At the ML-DFT (PBEsol) level, the (11-20) surface of Nb4SeS3 (space group P-6m2) shows a surface energy γ of 1.40 J/m².
At the ML-r²SCAN with hybrid band edges level, Sr0.6Nb0.4O1.6/monolayer MoS2 (remark: a learned potential made the glass; this method failed a lab check) shows an electron barrier height of 3.12 eV.
At the ML-r2SCAN meta-GGA level, TaTi2Al3Pt6 (space group Cm) shows a ħω_p of 2.50 eV.
At the ML-r²SCAN+U level, TiOSe (space group I4mm) shows a static dielectric constant κ of 56.0.
According to ML-r2SCAN meta-GGA, La18Si12.4Sc7.1O62.5 glass (remark: a learned potential made the glass) has a predicted energy gap including band tails of 4.39 eV.
According to ML-r2SCAN meta-GGA, FeMn4Zr5 (space group P4/mmm) has a ħω_p of 3.48 eV.
At the ML-r2SCAN meta-GGA level, the a-SiO2/a-HfO2 heterostructure with a ternary oxide interlayer of 75 cation% Al and 25 cation% Ac (remark: a learned potential made the glass; this method failed a lab check; the HfO2 is largely crystalline) shows a ΔV_th of -0.141 V.
At the ML-r2SCAN meta-GGA level, Y2Pb2O7 (111) (space group Fd-3m) shows a surface energy γ of 1.03 J/m².
At the ML-r2SCAN meta-GGA level, Hf2S3Se (space group P-3m1) shows a formation energy per atom of -1.75 eV per atom.
According to ML-r2SCAN meta-GGA, Sn2HgGeS4 (space group I-42m) has a mean linear CTE at room temperature of 17.5 ×10⁻⁶ K⁻¹.
According to ML-r2SCAN meta-GGA, Ba4Ge4O11 (001) (space group C2) has an ionization potential of 4.29 eV.
At the ML-r2SCAN meta-GGA level, Ir3Ba on amorphous Al2O3 with 4.5 O/nm² between them (remark: a learned potential made the glass; this method failed a lab check) shows an effective gate work function φ_m,eff of 3.81 eV.
According to ML-HSE06 + spin-orbit coupling, the Ge0.4375Si0.5625/Ge heterojunction, coherently strained to (110)-oriented GaAs (remark: this method failed a lab check) has a valence band offset ΔE_v (positive if lower in Ge) of -0.36 eV.
At the ML model of a dielectric-dependent hybrid + spin-orbit coupling level, the AgTaO3/KTaO3 heterojunction, coherently strained to (001)-oriented Ca0.5Pb0.5Zr0.5Sn0.5O3 (remark: this method failed a lab check) shows a valence band offset ΔE_v (positive if lower in KTaO3) of 0.51 eV.
At the ML-r2SCAN meta-GGA level, the a-SiO2/a-HfO2 heterostructure with a ternary oxide interlayer of 75 cation% Th and 25 cation% Zr (remark: a learned potential made the glass; this method failed a lab check; the HfO2 is largely crystalline) shows a ΔV_th of -0.334 V.
According to ML-r²SCAN with HSE06's shift, Al22.5Zr8.7Hf6.7Y3.7O35N23.4 glass (remark: a learned potential made the glass; this method failed a lab check) has a predicted Tauc-plot optical bandgap of 3.75 eV.
According to ML-r²SCAN+rVV10, hexagonal Re(0001) grown on tetragonal MoSi2(001) (remark: this method failed a lab check) has an ideal work of separation of 4.73 J/m².
According to ML-r²SCAN+rVV10, amorphous Ag10Ta84Sb6 (remark: a learned potential made the glass) has a mass per unit volume of 15.02 g cm⁻³.
At the ML-r²SCAN+rVV10 level, Hf30.7Ba7.2Al4.2O23.7N34.2 glass (remark: a learned potential made the glass) shows an energy of formation from the elements of -2.40 eV per atom.
According to ML-r²SCAN+rVV10, amorphous B33N38H29 at 3.210 g/cm³ (remark: a learned potential made the glass) has a Young's modulus of 574 GPa.
According to ML-r²SCAN+rVV10, TiTe2/monolayer α-In2Se3 (tetrahedral In down) has an unrelaxed W_sep of 0.24 J/m².
According to ML-r²SCAN+rVV10 with HSE06 band edges, monolayer arsenene on Tl(10-10) (remark: this method failed a lab check) has a Schottky barrier height for electrons of 0.52 eV.
According to ML-r2SCAN meta-GGA, Ti3Mo2Ge4 (space group Pnma) has a formation energy per atom of -0.51 eV per atom.
At the ML-r2SCAN meta-GGA level, GeAl2O4 (space group Fd-3m) shows a K_0 of 175 GPa.
At the ML-r²SCAN+rVV10 level, Zr23.1Te8.8Mg2O66 glass (remark: a learned potential made the glass) shows an energy of formation from the elements of -2.93 eV per atom.
According to ML-r²SCAN+rVV10 with HSE06 band edges, Mg on Cu's site in Cu2CdGeTe2Se2 (space group Fmm2) (remark: further charges may be stable) has an ε(+/0) − E_v of 0.60 eV.
According to ML-r²SCAN+rVV10, C17H9F4N (space group P-1) has a modulus of rigidity (G) of 5.2 GPa.
At the ML-HSE06 hybrid DFT level, SnInSb (space group Imm2) shows a predicted bandgap energy of 0.00 eV.
At the ML-r²SCAN+rVV10 level, NiMgSr2Ba2O6 (100) (space group P2_12_12) shows an ionization potential of 3.34 eV.
At the ML-r2SCAN meta-GGA level, NiCo2Sc2Si (space group Cmcm) shows a ħω_p of 2.60 eV.
According to ML-HSE06 hybrid DFT, Sr2Nb4N2O17 (space group R-3c) has a predicted bandgap energy of 4.05 eV.
At the ML-r²SCAN+U, with HSE06's ε∞ level, Ti4Co3NiO12 (space group R3) shows a static dielectric constant κ of 26.2.